| formula | method | remark | gate electrode EWF [eV] |
|---|---|---|---|
| crystalline Ru3Zn on amorphous Al2O3 with 2 O/nm² between them | ML-r²SCAN | a learned potential made the glass; this method failed a lab check | 5.0 |
| crystalline Co3AlC4/amorphous Al2O3 | ML-r²SCAN | a learned potential made the glass; this method failed a lab check | 4.0 |